## SrRuO4 (I41/amd, No. 141)
ML-r2SCAN+U results
T_ord (mean field): 16 K